ML estimates for materials that may not exist (not calculations).

Li3RuH4 [Cmcm] was studied in ML-DFT-r2SCAN, where its universal anisotropy equals 0.5.

Within ML-r2SCAN+rVV10, BiCl<sub>6</sub>O<sub>2</sub> [P-1, no. 2] is found to have a universal anisotropy of 2.1.

EuAl₅P₃ [#63] was studied in ML-DFT-r2SCAN, where its universal anisotropy equals 0.5.

Within ML-r2SCAN+rVV10, Br<sub>3</sub>FrMg [P6<sub>3</sub>/mmc, no. 194] is found to have a universal anisotropy of 1.4.

Within ML-DFT-r2SCAN, Ce1 Co9 Cu3 K2 Te17 [Cmcm, No. 63] is found to have a universal anisotropy of 0.3.

Al<sub>4</sub>Ca<sub>8</sub>Ga<sub>3</sub>Y [P6<sub>3</sub>/mmc, no. 194] was studied in ML-DFT-r2SCAN, where its universal anisotropy equals 0.14.

Within ML-DFT-r2SCAN, Al<sub>2</sub>AuRh<sub>4</sub>Y [P4/mmm, no. 123] is found to have a universal anisotropy of 0.23.

Within ML-DFT-r2SCAN, F<sub>7</sub>N<sub>6</sub>V<sub>6</sub>Y<sub>2</sub> [Pm, no. 6] is found to have a universal anisotropy of 1.2.